Approximate values: calculated results with some random noise added.

Entry for B replacing Ge or Si at the interface between Ge and the Si(111) substrate (1.95×10¹⁴ per cm²): approximate DFT (r2SCAN) interfacial segregation energy (Ge bulk reference) = about 0.14 eV.
If approximate DFT (r2SCAN) is used for S in place of N at the interface of Al0.25Ga0.75N on GaN(0001) (2.85×10¹⁴ per cm²), the resulting interfacial segregation energy relative to bulk GaN is 0.07 eV.
Property: interfacial segregation energy (Si bulk reference); system: C in place of Ge or Si at the interface of Si0.75Ge0.25 on Si(110) (1.19×10¹⁴ per cm²) (remark: the alloy is an ordered stand-in); approximate hybrid DFT (HSE06) value: about -0.05 eV.
For a system consisting of interstitial H at the AlAs/GaAs(001) interface (1.56×10¹⁴ per cm²) (remark: a nearly equal site gives another shift), the approximate DFT (r2SCAN) interfacial segregation energy relative to bulk AlAs is about 0.00 eV.
The short answer is that the approximate hybrid DFT (HSE06) interfacial segregation energy relative to bulk Si₀.₂₅Ge₀.₇₅ for substitutional Al on Ge or Si sites at the Ge/Si₀.₂₅Ge₀.₇₅(001) interface (1.59×10¹⁴ per cm²) (remark: the alloy is an ordered stand-in) is about -0.1 eV.
The approximate DFT (r2SCAN) value of the interfacial segregation energy (Ge bulk reference) for Sb replacing Ge or Si at the interface between Ge and the Si(001) substrate (1.69×10¹⁴ per cm²) is about -0.15 eV.
What does approximate hybrid DFT (HSE06) give for the interfacial segregation energy relative to bulk GaN of O_N at the Al₀.₂₅Ga₀.₇₅N/GaN(0001) interface (2.85×10¹⁴ per cm²)? about -0.07 eV.
As for the GaAs/Ge(001) heterojunction with Te replacing an interfacial Ge atom (1.55×10¹⁴ per cm²), the interfacial segregation energy (Ge bulk reference) with approximate DFT (r2SCAN) comes out at -0.3 eV.
The interfacial segregation energy (Si bulk reference) obtained with approximate hybrid DFT (HSE06) for S in place of Si at the interface of GaP on Si(001) (1.69×10¹⁴ per cm²) is -0.33 eV.
The interfacial segregation energy (Si bulk reference) for P substituting for Ge or Si at the Si₀.₅Ge₀.₅/Si(111) heterointerface (1.95×10¹⁴ per cm²) (remark: the alloy is an ordered stand-in), according to approximate hybrid DFT (HSE06), is about 0.04 eV.
Question: For the GaAs/Ge(001) heterojunction with S replacing an interfacial Ge atom (1.55×10¹⁴ per cm²), what is the interfacial segregation energy (Ge bulk reference) in approximate hybrid DFT (HSE06)? Answer: about -0.70 eV.
With the approximate hybrid DFT (HSE06) functional, the interfacial segregation energy (Ge bulk reference) for Se replacing Ge or Si at the interface between Ge and the Si(111) substrate (1.95×10¹⁴ per cm²) works out to about -0.23 eV.
Here the interfacial segregation energy relative to bulk Al₀.₅Ga₀.₅As for Sc replacing Al or Ga at the interface of Al₀.₅Ga₀.₅As grown on GaAs(001) (1.56×10¹⁴ per cm²) is given by approximate DFT (r2SCAN) as 0.0 eV.
